glassy Se-Ge-Sb-As (36 at.% Ge, 16 at.% Sb and 6 at.% As, balance Se) | ML-r2SCAN+D3 (remark: a learned potential made the glass) | form. energy -0.06 eV per atom
amorphous Ge36Si4Se53S7 | ML-r2SCAN+D3 (remark: a learned potential made the glass) | form. energy -0.21 eV per atom
amorphous Si69Sr31 oxynitride with 34% N | ML-r²SCAN (remark: a learned potential made the glass) | form. energy -2.38 eV per atom
glassy S-As-Ge (35 at.% As and 21 at.% Ge, balance S) | ML-r2SCAN+D3 (remark: a learned potential made the glass) | form. energy -0.10 eV per atom
glassy Ge-Ta-O (cation ratio Ge:Ta = 82:18) | ML-r²SCAN (remark: a learned potential made the glass) | form. energy -2.28 eV per atom
glassy Te-Ge (24 at.% Ge, balance Te) | ML-r2SCAN+D3 (remark: a learned potential made the glass) | form. energy 0.08 eV per atom
amorphous Si50Gd50 oxide | ML-r²SCAN (remark: a learned potential made the glass) | form. energy -3.23 eV per atom
amorphous Sb58Mg42 oxynitride with 20% N | ML-r²SCAN (remark: a learned potential made the glass) | form. energy -1.82 eV per atom
glassy Te-As-Se (21 at.% As and 7 at.% Se, balance Te) | ML-r2SCAN+D3 (remark: a learned potential made the glass) | form. energy 0.11 eV per atom
glassy Si-Sr-Ti-O (cation ratio Si:Sr:Ti = 78:15:7) | ML-r²SCAN (remark: a learned potential made the glass) | form. energy -3.00 eV per atom
amorphous Mg45Si42Ta13 oxynitride with 35% N | ML-r²SCAN (remark: a learned potential made the glass) | form. energy -2.23 eV per atom
glassy Se-Ge-As-Si (26 at.% Ge, 14 at.% As and 13 at.% Si, balance Se) | ML-r2SCAN+D3 (remark: a learned potential made the glass) | form. energy -0.15 eV per atom
amorphous Si64Ta22Ti14 oxynitride with 39% N | ML-r²SCAN (remark: a learned potential made the glass) | form. energy -2.12 eV per atom
glassy SiTaLaON (32.5 at.% Si, 2.5 at.% Ta, 1.1 at.% La, 46 at.% O and 17.9 at.% N) | ML-r²SCAN (remark: a learned potential made the glass) | form. energy -2.32 eV per atom
glassy Se-Te-Si-Sb (25 at.% Te, 20 at.% Si and 15 at.% Sb, balance Se) | ML-r2SCAN+D3 (remark: a learned potential made the glass) | form. energy -0.20 eV per atom
amorphous Si68Sr17Mg15 oxide | ML-r²SCAN (remark: a learned potential made the glass) | form. energy -3.00 eV per atom